Rough figures, taken from calculations and perturbed at random

C-type Y2O3, H interstitial and Ca occupying one Y site side by side by approximate HSE06 => Fermi-level-dependent binding energy at the conduction band's bottom -0.39 eV
Hf0.5Zr0.5O2 in hafnia's polar orthorhombic form, with Hf and Zr in alternate (001) planes, substitutional Al on the Hf sublattice next to a Ta atom occupying a Hf site by approximate HSE06 (remark: the host may rearrange around Al_Hf–Ta_Hf(+2); the host may rearrange around Al_Hf(+1)) => binding energy of the pair in charge state +2 -0.15 eV
α-Al2O3, Cl on O's site next to Mg on Al's site by approximate HSE06 => binding energy at E_F = the valence band's top 1.01 eV
CaF2 [Fm-3m], first-neighbour pair formed by the Ca monovacancy and an empty F lattice site by approximate HSE06 => defect-pair binding energy for v_Ca(-1) + v_F(+1) → v_Ca–v_F(0) 1.31 eV
monoclinic HfO2 [P21/c], Nb substituting for Hf in the first coordination shell of the H_i defect by approximate HSE06 => energy lowering upon pairing, Nb_Hf(+1) + H_i(+1) → Nb_Hf–H_i(+2) 0.16 eV
ZrSiO4 [I41/amd], nearest-neighbor pair of yttrium on the zirconium site and an aluminum atom occupying a silicon site by approximate HSE06 => binding energy (attraction positive) for Al_Si(0) + Y_Zr(0) → Al_Si–Y_Zr(0) 0.05 eV
molybdenite (MoS2) [P63/mmc], F at a S site next to N on the S site by approximate HSE06 => binding energy with pair and constituents neutral 1.09 eV
α-quartz SiO2, complex of a P atom occupying a Si site and Sn on the Si site by approximate HSE06 (remark: the host may rearrange around P_Si–Sn_Si(-1)) => energy released by the reaction P_Si(-1) + Sn_Si(0) → P_Si–Sn_Si(-1) 2.5 eV